Estimated by a model fitted to DFT

Crystal  Symmetry  Case  Functional  Migration enthalpy [eV]
SiC  F-43m  interstitially diffusing Re carrying total charge 0, 3C  ML-r2SCAN  1.77